Estimates, from a fitted model

Each compound, then its ML-estimated fundamental gap [electron-volts]
SnH$_7$Cl$_{1.2}$F$_{1.8}$O$_4$ = 5.35
Na4Br2O0.5S0.5 = 3.52
Zr3Gd5AuS3O12 = 2.74
Zn$_{0.4}$Cd$_{2.6}$P$_2$ = 0.79
CrAsSe$_3$ = 0.78
Rb24Ca3Sb2Te3P6 = 1.12
Al$_{1.9}$Ti$_{0.1}$O$_{3.01}$ = 5.31
K2Zn2S3 = 3.72